Predictions of a model fitted to DFT for possibly hypothetical materials (not simulated directly).

- Tl3Pm2ErTe6 in C2/m: ML-r2SCAN ionic permittivity 12